{"compound": "HgNi7C32O32", "space_group": "R3", "system": "(02-21) surface", "method": "an ML model of the study of adsorption in HSE06 (starting from r2SCAN's structures)", "adsorption energy of CO by HSE06 [eV]": -0.5}